These calculated values have been blurred a little, so none is exact

4H-SiC (P63mc), vanadium substitutional on Si neighboring a B substitutional on Si | approximate DFT-HSE06 | binding energy (positive if they attract) (between neutral defects): 1.46 eV